Surrogate-model predictions

tetragonal Pt$_{3}$Ge(101)/γ-Ni(111) was studied in surrogate r2SCAN+rVV10, where its work of separation (WoS) equals 3.73 J m⁻². Within surrogate r2SCAN+rVV10, hexagonal Ta$_{3}$AlC$_{2}$(0001)/hexagonal PdTe(0001) is found to have a work of separation (WoS) of 3.45 J m⁻². wurtzite-stannite Cu$_{2}$HgSiSe$_{4}$(010)/rhombohedral KErTe$_{2}$(0001) was studied in surrogate r2SCAN+rVV10, where its work of separation (WoS) equals 0.26 J m⁻². Within surrogate r2SCAN+rVV10, hexagonal PdTe(10-10)/monoclinic Ga$_{2}$O$_{3}$(100) (remark: this method failed a lab check: work of separation) is found to have a work of separation (WoS) of 0.33 J m⁻². orthorhombic MoGe$_{2}$(101)/rhombohedral Sb$_{2}$TeSe$_{2}$(0001) was studied in surrogate r2SCAN+rVV10 (remark: this method failed a lab check: work of separation), where its work of separation (WoS) equals 0.84 J m⁻². Fd-3m Bi2Ir2O7(100) on P4/nmm WO3(001) was studied in surrogate r2SCAN+rVV10 (remark: this method failed a lab check: work of separation), where its work of separation (WoS) equals 0.65 J m⁻². Within surrogate r2SCAN+rVV10, orthorhombic Ag$_{3}$Sn(001)/face-centered cubic Rh(111) is found to have a work of separation (WoS) of 3.09 J m⁻². Within surrogate r2SCAN+rVV10, monoclinic Ni$_{3}$Sn$_{4}$(001)/cubic NbC(100) is found to have a work of separation (WoS) of 1.77 J m⁻². cubic HfB$_{12}$(100)/NaCl-type KI(100) was studied in surrogate r2SCAN+rVV10 (remark: this method failed a lab check: work of separation), where its work of separation (WoS) equals 0.54 J m⁻². Within surrogate r2SCAN+rVV10, Fm-3m Ni(100) on F-43m LuNiSb(100) (remark: this method failed a lab check: work of separation) is found to have a work of separation (WoS) of 2.76 J m⁻². Within surrogate r2SCAN+rVV10, 3C-Ag(111)/CuAu-I-type MnPt(001) is found to have a work of separation (WoS) of 2.71 J m⁻². fcc Cu(100)/cubic BaF$_{2}$(110) was studied in surrogate r2SCAN+rVV10 (remark: this method failed a lab check: work of separation), where its work of separation (WoS) equals 0.43 J m⁻². Within surrogate r2SCAN+rVV10, wurtzite-derived Mg$_{2}$PN$_{3}$(100)/hexagonal BaAgP(10-12) is found to have a work of separation (WoS) of 0.92 J m⁻². orthorhombic Bi$_{2}$S$_{3}$(100)/tetragonal AgInS$_{2}$(110) was studied in surrogate r2SCAN+rVV10, where its work of separation (WoS) equals 0.41 J m⁻². Within surrogate r2SCAN+rVV10, HfO$_{2}$(010) [Pbca]/rhombohedral CaCO$_{3}$(10-14) is found to have a work of separation (WoS) of 1.33 J m⁻². hexagonal TaS$_{2}$(0001)/cubic MgRh$_{2}$O$_{4}$(111) was studied in surrogate r2SCAN+rVV10 (remark: this method failed a lab check: work of separation), where its work of separation (WoS) equals 1.52 J m⁻². TiAl3-type NbGa$_{3}$(101)/hexagonal PbI$_{2}$(0001) was studied in surrogate r2SCAN+rVV10 (remark: this method failed a lab check: work of separation), where its work of separation (WoS) equals 0.47 J m⁻². orthorhombic LaRh(010)/chalcopyrite CuBS$_{2}$(110) was studied in surrogate r2SCAN+rVV10 (remark: this method failed a lab check: work of separation), where its work of separation (WoS) equals 1.12 J m⁻². Within surrogate r2SCAN+rVV10, tetragonal NbPd$_{3}$(101)/body-centered cubic Nb(100) is found to have a work of separation (WoS) of 4.67 J m⁻². orthorhombic ScSi(111)/3C-Ag(100) was studied in surrogate r2SCAN+rVV10, where its work of separation (WoS) equals 1.86 J m⁻². Pt(001) deposited on diamond-type C(001) was studied in surrogate r2SCAN+rVV10 (remark: this method failed its lab check), where its interfacial cleavage energy equals 3.65 J m⁻². orthorhombic Y$_{3}$Ge$_{4}$(001)/monoclinic Cu$_{6}$Sn$_{5}$(110) was studied in surrogate r2SCAN+rVV10, where its work of separation (WoS) equals 1.86 J m⁻². Within surrogate r2SCAN+rVV10, face-centered cubic Al(100)/cubic Nb$_{3}$Ge(100) is found to have a work of separation (WoS) of 3.93 J m⁻². Within surrogate r2SCAN+rVV10, Sb(0001) deposited on C-terminated Ti$_{3}$AlC(111) (remark: this method has passed no lab check, and failed one on pairs that react) is found to have an interfacial cleavage energy of 1.29 J m⁻².